Surrogate-model predictions

When TiSb2(112) [I4/mcm] grown on Pd3Sn(111) [Pm-3m] is calculated with ML-r2SCAN+rVV10, the work of separation is 2.23 J/m².
When KI(100) [Fm-3m] grown on RbHgF3(100) [Pm-3m] is calculated with ML-r2SCAN+rVV10, the work of separation is 0.71 J/m².
We ran ML-r2SCAN+rVV10 on PtSn(10-11) [P6_3/mmc] grown on TaNi3(010) [Pmmn] and found that its work of separation is 3.87 J/m².
When Pd2Ge(11-21) [P-62m] grown on TlSbTe2(11-20) [R-3m] is calculated with ML-r2SCAN+rVV10 (remark: this method failed a lab check: work of separation), the work of separation is 1.01 J/m².
We ran ML-r2SCAN+rVV10 on Ni(001) on N-ended Ta2N(−12−11) (ε-Fe2N structure) (remark: this method has passed no lab check, and failed one on pairs that react) and found that its work of separation is 4.21 J/m².
We ran ML-r2SCAN+rVV10 on Tc(10-10) [P6_3/mmc] grown on Bi2OS2(001) [P4/nmm] (remark: this method failed a lab check: work of separation) and found that its work of separation is 2.21 J/m².
We ran ML-r2SCAN+rVV10 on P63mc CdSe(0001)B on P-3m1 SrMg2As2(0001) and found that its work of separation is 0.93 J/m².
We ran ML-r2SCAN+rVV10 on Ca4P2O(001) [I4/mmm] grown on CaCrO4(110) [I4_1/amd] and found that its work of separation is 0.73 J/m².
We ran ML-r2SCAN+rVV10 on P63/mmc Mg(10-11) on C2/m AlNbO4(20-1) (remark: this method failed a lab check: work of separation) and found that its work of separation is 0.6 J/m².
When HfSe2(0001) [P-3m1] grown on Bi2Te2Se(0001) [R-3m] is calculated with ML-r2SCAN+rVV10, the work of separation is 0.24 J/m².
We ran ML-r2SCAN+rVV10 on Ti(10-10) [P6_3/mmc] grown on CsICl2(10-11) [R-3m] (remark: this method failed a lab check: work of separation) and found that its work of separation is 2.44 J/m².
We ran ML-r2SCAN+rVV10 on P63/mmc Tm(0001) on P4/mmm MnPt(110) and found that its work of separation is 3.64 J/m².
When TlI(001) [Cmcm] grown on CsF(100) [Fm-3m] is calculated with ML-r2SCAN+rVV10, the work of separation is 0.29 J/m².
When LuPd(110) [Pm-3m] grown on C(0001) [P6_3/mmc] is calculated with ML-r2SCAN+rVV10, the work of separation is 0.88 J/m².
We ran ML-r2SCAN+rVV10 on SiO2(10-10) [P3_221] grown on Bi2O2Se(112) [I4/mmm] and found that its work of separation is 1.47 J/m².
We ran ML-r2SCAN+rVV10 on Pmmn CuTe(001) on C2/m NbTe2(20-1) and found that its work of separation is 0.29 J/m².